Surrogate-model predictions

alpha-Al2O3 [R-3c], Ba on Al's site next to Si on Al's site by estimated DFT-HSE06 -> E_bind (positive means attraction) for (Ba_Al-Si_Al) (q = 0) from Ba_Al (q = -1) + Si_Al (q = +1) 0.77 eV
polar orthorhombic hafnium(IV) oxide [Pca21, no. 29], interstitial cobalt atom next to a silver dopant on a hafnium site by surrogate DFT-HSE06 -> E_bind (positive means attraction) for (Ag_Hf-Co_i) (q = -4) from Ag_Hf (q = -3) + Co_i (q = -1) 0.43 eV